Estimated by a model fitted to DFT

I41/amd Sn(110) on Pnnm RuAs2(010) by estimated r²SCAN+rVV10 (remark: this method failed a lab check: work of separation) -> work of separation 1.42 J/m^2
HgCdTe2(100) [zincblende (110)] with a CaH2(100) overlayer by estimated r²SCAN+rVV10 -> work of separation 0.65 J/m^2